Machine-learning estimates, not calculations

At the surrogate HSE06 level, C on Al's site next to Sr on Al's site in theta-Al2O3 (space group C2/m) shows a charge-neutral pair binding energy of 4.85 eV.
At the ML-HSE06 level, a complex of Be on the In site and a W_In substitution in InGaZnO4 (space group P2/m) (an ordered alloy) (remark: shallow levels aren't counted) shows a +2/+1 ionization level above the VBM of 2.45 eV.
At the ML-predicted HSE06 level, one Li atom in place of a host Ga atom paired with Zn occupying one Ga site at nearest-neighbour distance in cubic GaAs (remark: shallow levels aren't counted) shows a transition level above valence band (0/-1) of 0.1 eV.
At the estimated HSE06 level, a complex of lutetium replacing a silicon atom and scandium at a hafnium site in hafnon, HfSiO4 shows a charge-conserving binding energy for Lu_Si(+1) + Sc_Hf(-1) → Lu_Si–Sc_Hf(0) of 0.85 eV.
At the ML-predicted HSE06 level, Mo replacing a Zr atom paired with Sn in place of one Si atom in ZrSiO4 (space group I41/amd) shows a binding energy (positive if they attract) (Mo_Zr(-1) + Sn_Si(-1) → Mo_Zr–Sn_Si(-2)) of 0.35 eV.
At the ML-predicted HSE06 level, a Be interstitial paired with a Na atom at an interstitial site in α-quartz SiO2 (remark: shallow levels aren't counted) shows a transition level above valence band (+3/+1) of 3.75 eV.
At the ML-HSE06 level, S in place of one N atom beside a F_N substitution in cubic BN (remark: shallow levels aren't counted) shows a transition level above valence band (0/-1) of 4.81 eV.
At the estimated HSE06 level, the Cu_i-N_i complex in zinc-blende ZnSe (space group F-43m) (remark: shallow levels aren't counted) shows a +1/0 charge-state transition energy above the VBM of 0.5 eV.
According to ML-HSE06, interstitially diffusing Te carrying total charge +2 in β-Ga2O3 has an activation energy for migration of 0.68 eV.
According to estimated HSE06, a C atom occupying an O site paired with substitutional W on the Ce sublattice in fluorite CeO2 (remark: shallow levels aren't counted) has a transition level above valence band (-1/-2) of 3.5 eV.
At the surrogate HSE06 level, the Mo_Hf-Be_i pair in baddeleyite-type HfO2 (remark: shallow levels aren't counted) shows a thermodynamic +2/+1 level above the valence band of 3.74 eV.
According to surrogate HSE06, the Fe_Sn-Na_Sn pair in litharge-type SnO (remark: shallow levels aren't counted) has an energy of the 0/-1 transition above the valence band top of 0.6 eV.
At the ML-predicted HSE06 level, a C interstitial beside a S_Te substitution in zinc-blende ZnTe shows a binding energy (positive if they attract) (S_Te(0) + C_i(-2) → S_Te–C_i(-2)) of 0.56 eV.
At the estimated HSE06 level, interstitial Fe beside Sb substituting for Ga in wurtzite GaN (space group P63mc) shows a binding energy of the neutral pair of 0.23 eV.
According to estimated HSE06, Ga in place of one N atom paired with K on the Al site in wurtzite AlN (remark: shallow levels aren't counted) has a position of the -1/-2 level above the VBM of 3.77 eV.
According to estimated HSE06, the nearest-neighbour configuration of an interstitial Cu atom and the C interstitial in 4H-SiC has a fixed-charge binding energy (q = +2) of 0.15 eV.
According to ML-predicted HSE06, As at an In site paired with an extra, interstitial Mn atom in zinc-blende InP has a neutral complex dissociation energy of 0.74 eV.
At the ML-estimated HSE06 level, Ga at an As site next to Nb replacing an Al atom in zinc-blende AlAs (remark: shallow levels aren't counted) shows a transition level for -1/-2 relative to the VBM of 1.91 eV.
According to surrogate r2SCAN, mobile interstitial Au, q = -1 in wurtzite BeO has a long-range migration barrier of 0.96 eV.
According to ML-r2SCAN, Ru_Ti with a neighbouring V_Ti in TiC (space group Fm-3m) (rock-salt) has a migration barrier of 4.96 eV.
According to estimated HSE06, B on Hf's site next to Mg on Zr's site in Hf0.5Zr0.5O2 in hafnia's polar orthorhombic form, with Hf and Zr in alternate (001) planes has a complex binding energy for total charge -5 of -0.51 eV.
At the ML-HSE06 level, a complex of a sulfur atom occupying an arsenic site and a sulfur atom occupying an arsenic site in cubic BAs (space group F-43m) shows a stabilization energy of the pair in S_As(-1) + S_As(+1) → S_As–S_As(0) of 0.98 eV.
According to ML-estimated HSE06, a nearest-neighbor pair of a lithium atom at an interstitial site and substitutional calcium on the indium sublattice in bixbyite In2O3 (space group Ia-3) has a E_B (neutral) of 2.55 eV.
According to ML-predicted HSE06, a complex of In replacing a C atom and P substituting for C in diamond has a binding energy with the Fermi level at the conduction band's bottom of -0.97 eV.